C16H10GeP4O2 in P-1 by ML-r²SCAN + SOC -> spin-splitting strength α in the conduction band 0.0000 eV Å
LaBMo3O12 in P-1 by ML-r²SCAN + SOC -> spin-splitting strength α in the conduction band 0.0000 eV Å
H2Sr3Br8 in C2/m by ML-r²SCAN + SOC -> spin-splitting strength α in the conduction band 0.0000 eV Å
Cs2YNpO6 in Fm-3m by ML-r²SCAN + SOC -> spin-splitting strength α in the conduction band 0.0000 eV Å
C8H8O2Se2 in P-1 by ML-r²SCAN + SOC -> spin-splitting strength α in the conduction band 0.0000 eV Å
Cs2LiRhF6 in Fm-3m by ML-r²SCAN + SOC -> spin-splitting strength α in the conduction band 0.0000 eV Å
BiYF6 in P4_2/m by ML-r²SCAN + SOC -> spin-splitting strength α in the conduction band 0.0000 eV Å
ZnMn4O5 in I4/m by ML-r²SCAN + SOC -> spin-splitting strength α in the conduction band 0.0000 eV Å
BaLiScSe3 in P21/m by ML-r²SCAN + SOC -> spin-splitting strength α in the conduction band 0.0000 eV Å
barium orthogermanate (Ba2GeO4) in R-3 by ML-r²SCAN + SOC -> spin-splitting strength α in the conduction band 0.0000 eV Å
CsBa2Au7Br4F4 in P-1 by ML-r²SCAN + SOC -> spin-splitting strength α in the conduction band 0.0000 eV Å
AgInTi2O6 in C2/c by ML-r²SCAN + SOC -> spin-splitting strength α in the conduction band 0.0000 eV Å
KRhTiO4 in P2 by ML-r²SCAN + SOC -> spin-splitting strength α in the conduction band 0.0508 eV Å
Nd2Zr2SeO6 in P6_3/mmc by ML-r²SCAN + SOC -> spin-splitting strength α in the conduction band 0.0000 eV Å
K2NiS2 in Immm by ML-r²SCAN + SOC -> spin-splitting strength α in the conduction band 0.0000 eV Å
Si6H4AuN5 in P-1 by ML-r²SCAN + SOC -> spin-splitting strength α in the conduction band 0.0000 eV Å
Rb2ScCd2HgCl11 in P-31c by ML-r²SCAN + SOC -> spin-splitting strength α in the conduction band 0.0000 eV Å
CuBa4As3O in Pna2_1 by ML-r²SCAN + SOC -> spin-splitting strength α in the conduction band 0.1052 eV Å
Fr2K2Na3Li3F10 in Ibam by ML-r²SCAN + SOC -> spin-splitting strength α in the conduction band 0.0000 eV Å
K2TlLuO4 in P2/m by ML-r²SCAN + SOC -> spin-splitting strength α in the conduction band 0.0000 eV Å
KNa5H6C8N4O14 in P2 by ML-r²SCAN + SOC -> spin-splitting strength α in the conduction band 0.0058 eV Å
dipotassium tungstate (K2WO4) in C2/c by ML-r²SCAN + SOC -> spin-splitting strength α in the conduction band 0.0000 eV Å
C16H18Cl2N2Zn in P2_1/m by ML-r²SCAN + SOC -> spin-splitting strength α in the conduction band 0.0000 eV Å
KLiCrO4 in Pna21 by ML-r²SCAN + SOC -> spin-splitting strength α in the conduction band 0.0244 eV Å